Task: estimate the ML-DFT (r2SCAN) result for MgMnV(BO₃)₂ in Pnn2, orthorhombic.
Answer: bulk modulus 147 GPa

Task: estimate the ML-r2SCAN+rVV10 result for BaZnSnSe₄ in I4̄, tetragonal.
Answer: bulk modulus 30 GPa

Task: estimate the ML-r2SCAN+rVV10 result for C26H30Co2N16O6 in P-1.
Answer: bulk modulus 17 GPa

Q: What does ML-DFT (r2SCAN) give for Ti₂Al₆Ga₅Ge₂ in Cmmm, orthorhombic?
A: The bulk modulus is 94 GPa.